Surrogate-model predictions (not simulated directly).

At the ML-DFT-r2SCAN level, Sr3Ga10PdO20 [C2/m] shows an incompressibility of 121 GPa.

At the ML-DFT-r2SCAN level, monoclinic Sn3Zr3MgO13 [P2_1/m, monoclinic] shows a m_h* of 3.8 m_0.

According to ML-DFT-r2SCAN, a (110)-oriented tetragonal Gd2YbO6 surface [I4/mmm, tetragonal] has a specific surface energy of 0.89 J m-2.

According to ML-DFT-HSE06, a (10-12)-oriented trigonal CuSbAsO6 surface [P-31c, trigonal] (from the bulk band edges) has an ionization energy of 8.62 eV.

According to ML-DFT-r2SCAN, Ti with Au in solid solution (600 K) has an intergranular segregation free energy of -0.34 eV.

At the ML-r2SCAN+rVV10 level, amorphous Ni41Al34P25 oxide (remark: a learned potential made the glass) shows a ρ of 3.53 g cm⁻³.

At the ML-r2SCAN+rVV10 level, NaInSe2(10-14) on a cubic C(110) substrate, coincidence cell 4 (remark: this method failed a lab check) shows an ideal work of separation (W_sep) of 1.02 J m-2.

According to ML-DFT-HSE06, orthorhombic KGeGa6 [Cmce, orthorhombic] has an estimated band-gap energy of 0.16 eV.

At the ML-r2SCAN+rVV10 level, amorphous 51.5Nb2O5-37.9GeO2-10.6TiO2 (mol%) (remark: a learned potential made the glass) shows a Young's modulus (Y) of 63 GPa.

At the ML-DFT-PBEsol level, a (110)-oriented tetragonal CuPd2Ni2 surface [P4/mmm, tetragonal] shows a WF of 5.02 eV.

At the ML-r2SCAN on a learned potential's paths level, Al interstitial migration in hexagonal S4AlC3 [P6_3/mmc, hexagonal] (path: the easiest) shows a diffusion energy barrier of 0.88 eV.

At the ML-RPBE level, a (001)-oriented tetragonal Ru4Fe3Sb surface [P4/mmm, tetragonal] shows a RPBE adsorption energy of COOH of -0.76 eV.